Bi29Rh31O (001) surface [P1, No. 1]
functional: ML-RPBE
adsorption energy of atomic hydrogen at the GGA-RPBE level: -0.25 eV

Mg2Si2AsP3 [C2, No. 5], Si-on-Mg antisite
functional: ML-DFT-HSE06
remark: further charges may be stable
E(+/0) - E_VBM: 1.58 eV